Output of a DFT surrogate for known or invented materials:

Task: estimate the ML-r²SCAN result for V<sub>2</sub>In<sub>4</sub>MoW (P-1).
Answer: ΔE<sub>f</sub> 0.05 eV per atom

Q: What does ML-HSE06 give for Li<sub>4</sub>CdO<sub>3</sub> (Imm2)?
A: The predicted electronic band gap is 3.53 eV.

Task: estimate the ML-r2SCANh result for GdW<sub>2</sub>O<sub>6</sub>N (Pa-3) (remark: without LO-TO splitting).
Answer: maximum zone-center phonon frequency (no LO-TO splitting) 1138 cm⁻¹

Task: estimate the ML-r²SCAN result for Ta3As6TeO24 (R3) (remark: without LO-TO splitting).
Answer: maximum zone-center phonon frequency (no LO-TO splitting) 1010 cm⁻¹

Task: estimate the ML-HSE06 + spin-orbit coupling result for In<sub>0.3125</sub>Al<sub>0.4375</sub>Ga<sub>0.25</sub>As<sub>0.625</sub>Sb<sub>0.375</sub>/AlAs grown on GaAs<sub>0.6875</sub>Sb<sub>0.3125</sub>(001) (remark: this method failed a lab check).
Answer: barrier height for electrons going from In<sub>0.3125</sub>Al<sub>0.4375</sub>Ga<sub>0.25</sub>As<sub>0.625</sub>Sb<sub>0.375</sub> to AlAs -0.13 eV

Q: What does ML-HSE06 give for the (601) surface of K<sub>2</sub>RbNa<sub>3</sub>Br<sub>6</sub> (C222<sub>1</sub>) (from the bulk band edges)?
A: The ionization energy is 6.65 eV.

Q: What does ML-r2SCAN+rVV10 give for P-421m BaSe3(001) on Cmce Ga(001) (remark: this method failed a lab check)?
A: The work of separation per unit area is 0.97 J/m^2.

Q: What does ML-r²SCAN give for Ba<sub>4</sub>ZrO<sub>6</sub> (I4/mmm)?
A: The G is 43.2 GPa.

Task: estimate the ML-r²SCAN result for a neutral W vacancy in W15S19 (P63/m) (W-rich).
Answer: energy of formation 2.17 eV

Q: What does ML-r²SCAN give for the (010) surface of In(SeH)Se (Pm)?
A: The γ<sub>surf</sub> is 0.25 J/m^2.

Q: What does ML-HSE06 give for B<sub>32</sub>H<sub>20</sub>Co<sub>2</sub>P<sub>2</sub>O<sub>8</sub> (P1)?
A: The predicted electronic band gap is 2.66 eV.

Q: What does ML-r2SCAN+rVV10 give for Nb3Sb2IrPd3O18 (P3)?
A: The predicted electronic band gap is 0.30 eV.

Task: estimate the ML-r2SCAN with HSE06's shift result for indium-silicon-arsenic glass (45 at.% In, 36 at.% Si and 19 at.% As) (remark: a learned potential made the glass; this method failed a lab check).
Answer: predicted Tauc optical gap 0.82 eV

Task: estimate the ML-r²SCAN result for Li<sub>15</sub>V<sub>2</sub>Re<sub>3</sub>Ag<sub>2</sub>O<sub>23</sub> (C2).
Answer: m<sub>h</sub>* 11.7 m_0

Task: estimate the ML-r2SCAN with HSE06 band edges result for a film of ErAu<sub>2</sub> on 6H-SiC (0001) (remark: this method failed a lab check; 4f levels left out).
Answer: n-SBH 1.24 eV

Q: What does an ML model of the study of a defect (r2SCAN, against HSE06's band edges) give for H at an interstitial site in CaYNiNbO<sub>6</sub> (P2<sub>1</sub>) (remark: further charges may be stable)?
A: The E<sub>f</sub>(defect) at E<sub>F</sub> = (E<sub>V</sub> + E<sub>C</sub>)/2 for the most favorable chemical potentials is 0.80 eV.